Surrogate-model predictions

Pm-3m TiTc(100) on I4/mmm La2BiO2(103); ML-r2SCAN+rVV10; interface separation energy: 2.1 J m⁻²
Ba(110)/RuB2(110) (ruthenium diboride structure) stack; ML-r2SCAN+rVV10 (remark: this method has passed no lab check, and failed one on pairs that react); work of interfacial separation per unit area: 2 J m⁻²
Pm-3m Ba3SnO(110) on Fd-3m Gd2Sn2O7(110); ML-r2SCAN+rVV10 (remark: this method failed a lab check: work of separation); interface separation energy: 1.2 J m⁻²
Pnnm InS(010) on F-43m GaN(110); ML-r2SCAN+rVV10; interface separation energy: 1.8 J m⁻²
SnS(100) (Pnma) grown on Ga2AsP(100) (P-4m2) [zincblende (110)]; ML-r2SCAN+rVV10; interface separation energy: 0.4 J m⁻²
Pt(110) (Fm-3m) grown on Cu3NbS4(110) (P-43m); ML-r2SCAN+rVV10 (remark: this method failed a lab check: work of separation); interface separation energy: 2 J m⁻²
Y2C(0001) (R-3m) grown on Nb3Ge(111) (Pm-3n); ML-r2SCAN+rVV10; interface separation energy: 2.5 J m⁻²
Ta(100) (Im-3m) grown on MoO2(001) (P42/mnm); ML-r2SCAN+rVV10; interface separation energy: 3.8 J m⁻²
Cs(111) (Im-3m) grown on Al(111) (Fm-3m); ML-r2SCAN+rVV10; interface separation energy: 0.6 J m⁻²
R-3m Sb(0001) on P-3m1 MgBr2(0001); ML-r2SCAN+rVV10 (remark: this method failed a lab check: work of separation); interface separation energy: 0.2 J m⁻²
ScSb(100) (Fm-3m) grown on ScAs(100) (Fm-3m); ML-r2SCAN+rVV10; interface separation energy: 0.6 J m⁻²
I4/mcm Co2B(110) on Cmcm NiB(010); ML-r2SCAN+rVV10; interface separation energy: 4.2 J m⁻²
Te2O5(001) (P21) grown on SnNb2O6(100) (C2/c); ML-r2SCAN+rVV10; interface separation energy: 0.5 J m⁻²
Pm-3m RuAl(100) on Pnma SrSnO3(010); ML-r2SCAN+rVV10 (remark: this method failed a lab check: work of separation); interface separation energy: 3.1 J m⁻²
P4/mmm TaRu(101) on P21/c La2Si2O7(011); ML-r2SCAN+rVV10 (remark: this method failed a lab check: work of separation); interface separation energy: 1.5 J m⁻²
Ag(100) (Fm-3m) grown on Sb2Te(0001) (P-3m1); ML-r2SCAN+rVV10; interface separation energy: 1 J m⁻²
Fm-3m Au(111) on P63mc CdBr2(0001); ML-r2SCAN+rVV10 (remark: this method failed a lab check: work of separation); interface separation energy: 0.4 J m⁻²
K(110) (Im-3m) grown on NbB(111) (Cmcm); ML-r2SCAN+rVV10; interface separation energy: 1 J m⁻²
ScGe2(021) (Cmcm) grown on Nb5B6(010) (Cmmm); ML-r2SCAN+rVV10; interface separation energy: 3.9 J m⁻²
ScGe2(021) (Cmcm) grown on InGaP2(112) (P-4m2) [zincblende (110)]; ML-r2SCAN+rVV10 (remark: this method failed a lab check: work of separation); interface separation energy: 1.1 J m⁻²
TbZn(111) (Pm-3m) grown on MoS2(0001) (R3m); ML-r2SCAN+rVV10 (remark: this method failed a lab check: work of separation); interface separation energy: 2.1 J m⁻²
ScPt3(111) (Pm-3m) grown on ScAl3N4(010) (Cm) [wurtzite (11-20)]; ML-r2SCAN+rVV10 (remark: this method failed a lab check: work of separation); interface separation energy: 2.3 J m⁻²
TiSi2(021) (Cmcm) grown on Ti2GaN(0001) (P63/mmc); ML-r2SCAN+rVV10; interface separation energy: 4.1 J m⁻²
Hf5Ge3(10-10) (P63/mcm) grown on MoB(001) (I41/amd); ML-r2SCAN+rVV10; interface separation energy: 4.5 J m⁻²